ML-r2SCAN with HSE06's shift predicts that amorphous Ti0.67Hf0.33O2 (remark: a learned potential made the glass; this method failed a lab check) has a refractive index at 633 nm of 2.31. ML-r2SCAN with HSE06's shift predicts that amorphous Si0.79Ca0.12Y0.09OxNy (N/(N+O) = 0.17) (remark: a learned potential made the glass; this method failed a lab check) has a refractive index at 633 nm of 1.65. ML-r2SCAN with HSE06's shift predicts that amorphous C18N17Sn65 (2.215 g/cm3) (remark: a learned potential made the glass; this method failed a lab check) has a refractive index at 633 nm of 3.1. ML-r2SCAN with HSE06's shift predicts that amorphous Zr0.89Hf0.11OxNy (N/(N+O) = 0.38) (remark: a learned potential made the glass; this method failed a lab check) has a refractive index at 633 nm of 2.51. ML-r2SCAN with HSE06's shift gives amorphous La0.58Si0.25Hf0.17OxNy (N/(N+O) = 0.32) (remark: a learned potential made the glass; this method failed a lab check) a refractive index at 633 nm of 2.15. ML-r2SCAN with HSE06's shift predicts that amorphous Ta2O5-GeO2 (47.1 mol% Ta2O5, balance GeO2) (remark: a learned potential made the glass; this method failed a lab check) has a refractive index at 633 nm of 1.95. ML-r2SCAN with HSE06's shift gives amorphous Cu45Nb43Ba12 oxide (remark: a learned potential made the glass; this method failed a lab check) a refractive index at 633 nm of 2.10. ML-r2SCAN with HSE06's shift gives amorphous BaO-Bi2O3-HfO2 (21.2 mol% HfO2 and 11.7 mol% Bi2O3, balance BaO) (remark: a learned potential made the glass; this method failed a lab check) a refractive index at 633 nm of 2.00.